Provenance: each value below was estimated by a machine-learned model emulating the named method, and none was calculated or measured. Some random noise has been added.

The predicted binding energy (cost of moving the two defects far apart, all species neutral) for a pair of adjacent defects in Ge comprising the Zr_Ge substitutional defect and substitutional Sr, using ML-predicted HSE06, is 2.5 eV.
Based on ML-predicted HSE06, the pair binding energy (neutral charge states, negative if unbound) for the Mn interstitial and substitutional Mg on the Si site on neighbouring sites in Si is estimated at 1.9 eV.
[ML-predicted HSE06] The complex binding energy (sum of the two neutral formation energies minus that of the neutral pair) for a single Ti interstitial and Sc at an interstitial site side by side in Hf0.5Zr0.5O2 in hafnia's polar orthorhombic form, with Hf and Zr in alternate (001) planes is about -0.2 eV.
The predicted segregation energy (dopant energy at the best interface site minus that inside the semiconductor) for an interstitial Ni atom at the Si(001) face beneath a layer of TaGe2 (remark: an idealized interface), using ML-predicted r2SCAN, is about -1.8 eV.
As for Sc2O3 containing one Cd atom in place of a host Sc atom and substitutional Mg on the Sc site as nearest neighbours, the neutral binding energy (referenced to the two isolated neutral defects, positive if pairing is favoured) with ML-predicted HSE06 comes out at 0.3 eV.
With ML-predicted r2SCAN+rVV10, the relaxed adhesion energy (work per area to split the interface, minimized over which surface keeps the impurity) for Mg(0001) on TiB(210) (FeB structure) with O at a coverage of 0.33 ML trapped beneath the film (remark: this method has passed no lab check, and failed one on pairs that react) is 1.58 J/m2.
The neutral-state binding energy for In substituting for Si immediately neighbouring Br substituting for Si in SiGe (F-43m), according to ML-predicted HSE06, is 1.3 eV.
Here the neutral binding energy (referenced to the two isolated neutral defects, positive if pairing is favoured) for the nearest-neighbour pair of the V_Si defect and one Sc atom in place of a host Zr atom in zircon, ZrSiO4 is given by ML-predicted HSE06 as about -0.47 eV.
The ML-predicted r2SCAN+rVV10 value of the relaxed work of separation (impurity left on the energetically preferred surface) for Au(111)/Ti-ended aluminium diboride-type TiB2(0001) with Mg at 0.71 monolayer coverage between film and substrate (remark: this method has passed no lab check, and failed one on pairs that react) is about 3.35 J/m2.
Using ML-predicted HSE06, we find that the attachment energy (one extra neutral interstitial joining a neutral cluster, positive if bound) for the defect in germanium made by adding a single Hf interstitial to a monovacancy with three S substituted in its first shell is 3.0 eV.
With the ML-predicted r2SCAN functional, the best-site segregation energy for the Cl_i defect placed at the WNi4-on-Si(001) interface (remark: an idealized interface) works out to -3.0 eV.
Our ML-predicted r2SCAN estimate of the dopant segregation energy (positive if the dopant prefers the semiconductor interior to every interface site) for a single As atom replacing Ge at the Ge(111) face beneath a layer of TaN (rock salt) (remark: an idealized interface) is -1.20 eV.
Density functional theory with ML-predicted r2SCAN puts the energy of segregation (dopant at the optimal interface site minus dopant in the semiconductor) for a single Fe interstitial at the junction of WGe2 and Ge(111) (remark: an idealized interface) at about -2.1 eV.
Q: What is the ML-predicted r2SCAN energy of segregation (dopant at the optimal interface site minus dopant in the semiconductor) for a single C interstitial at the plane of contact between amorphous ErLaO3 and Si(001) (remark: an idealized interface; a learned potential made the glass)? A: -2.5 eV.
System: the Cu interstitial immediately neighbouring Fe at a site normally held by Ge in SiGe, ordered as zinc blende (the real alloy is random); functional: ML-predicted HSE06; defect binding energy (pair and separate parts all uncharged, positive means bound): 1.5 eV.
Applied to a pair of adjacent defects in monoclinic ZrO2 comprising vanadium at an interstitial site and one Si atom in place of a host Zr atom, ML-predicted HSE06 gives the pairing energy (isolated neutral defects minus neutral pair, positive if bound) as 2.2 eV.
For one Sb atom in place of a host Si atom at the interface between Bi and Si(001) (remark: an idealized interface), ML-predicted r2SCAN gives the bulk-to-interface segregation energy as -1.0 eV.
